Surrogate-model predictions for known or invented materials:

With ML-r2SCAN meta-GGA, we obtain for CaMnZnP2 (Pmna) (remark: without LO-TO splitting) a top zone-centre optical mode of 341 1/cm.
With ML-r2SCAN+rVV10 with HSE06 band edges, we obtain for Rh(001) on BaO(110) an n-type SBH of 1.01 eV.
With ML-r2SCAN with HSE06 band edges, we obtain for the TaIr/AlN(000-1) contact (remark: this method failed a lab check) an n-type SBH of 2.36 eV.
Calculations on the (11-20) surface of Al2ZnCd2Hg2Te7Se (R3m) with ML-r2SCAN meta-GGA yield a surface formation energy of 0.27 J/m2.
With ML-HSE06+SOC, we obtain for the AlSb0.25As0.75/In0.0625Al0.9375As0.5625P0.4375 heterojunction, pseudomorphic on InP(001) (remark: this method failed a lab check) a valence-band edge of AlAs0.75Sb0.25 above that of In0.0625Al0.9375As0.5625P0.4375 of 0.30 eV.
Calculations on In14Mg3Ni5As2O48 (P2) with ML-r2SCAN+U yield a compression modulus of 167 GPa.
Calculations on Al2OF3 (Cm) with ML-HSE06 hybrid DFT yield an estimated band gap of 4.28 eV.
Calculations on a-Ti22.9Sn8.4Al2.4O66.3 with ML-r2SCAN+rVV10 (remark: a learned potential made the glass) yield a mass density (ρ) of 4.62 g/cm³.
With ML-r2SCAN meta-GGA, we obtain for a-Hf16.4Sr9.3Te6.3Al5.2O62.7 (remark: a learned potential made the glass) a static relative permittivity of 14.7.
Calculations on HfO2(101) [P4_2/nmc] on WSe2(0001) [P6_3/mmc] with ML-r2SCAN+rVV10 (remark: this method failed a lab check) yield a work per unit area to separate the interface into two free surfaces of 0.41 J/m2.
With ML-r2SCAN and r2SCAN+rVV10, we obtain for K2Sc2SeO3 (P2_1) a total (electronic + ionic) dielectric constant of 9.3.
With ML-r2SCAN+rVV10, we obtain for a-La29.1Ba6.9Hf4.5O59.5 (remark: a learned potential made the glass) an E_form of -3.57 eV per atom.